a-HfSiO4 covered by Ta3Ru, interfacial oxygen 2 nm⁻² | ML-r2SCAN meta-GGA (remark: a learned potential made the glass; this method failed a lab check) | gate electrode EWF 4.27 eV
Hf2WSe2(001) surface (I4/mmm) | ML-r²SCAN+rVV10 | E_surf 0.27 J/m²
C33H34BLiN2O6 (P1) | ML-r²SCAN+rVV10 | electron effective mass 10.0 m_0
InGaAs (56.25% In)/Zn0.3125Mg0.6875Se0.3125Te0.6875 heterojunction, coherently strained to (001)-oriented In0.75Al0.25As | ML-HSE06+SOC (remark: this method failed a lab check) | valence band offset of In0.5625Ga0.4375As with respect to Zn0.3125Mg0.6875Se0.3125Te0.6875 0.61 eV
glassy SiTe (atomic ratio Si:Te = 22:78) | ML-r²SCAN+D3 (remark: a learned potential made the glass) | formation energy 0.05 eV atom⁻¹
Gd3Si5/3C-SiC(110) interface | ML-r2SCAN meta-GGA | γ_int 2.04 J/m²
VPd3/Si(111) interface, with N segregation | ML-r²SCAN with HSE06 band edges (remark: this method failed a lab check) | n-SBH 0.68 eV
Sc5CoIr4 (P4/mmm) | ML-r2SCAN meta-GGA | bulk modulus K 161 GPa